Q: What does ML-r²SCAN+rVV10 give for a ThN(111) (Fm-3m)/Li2S(111) (Fm-3m) junction (remark: this method failed a lab check)?
A: The work of separation is 0.7 J/m².

Task: estimate the ML-r²SCAN+rVV10 with HSE06 band edges result for F-43m ZnS(110) on I-42d CuInSe2(110).
Answer: valence offset (film less substrate) -1.2 eV

Q: What does ML-r²SCAN+rVV10 give for the (010) surface plane of SnZnAsP (Cc, no. 9)?
A: The surface energy is 0.9 J/m2.

Task: estimate the ML-r²SCAN+rVV10 result for Ag(001) on RuO2(110) (rutile structure) (remark: this method failed a lab check).
Answer: work of separation 1.5 J/m²

Task: estimate the ML-r²SCAN+U result for NiNaIO6 (P-31m, no. 162).
Answer: energy of formation -0.9 eV/atom

Task: estimate the ML-HSE06 result for the (010) surface plane of SrAsO3 (P-1, no. 2) (from the bulk band edges).
Answer: ionization energy 6.8 eV

Task: estimate the ML-PBEsol result for a neutral missing N atom in zirconium ruthenium nitride (Zr13Ru3N16) (Pm-3m, no. 221) (N-rich regime).
Answer: defect formation energy 0.0 eV

Task: estimate the ML-HSE06+SOC result for Ge/MgS0.8125Se0.1875 on GaAs(001) (remark: this method failed a lab check).
Answer: hole barrier from the first layer into the second 2.5 eV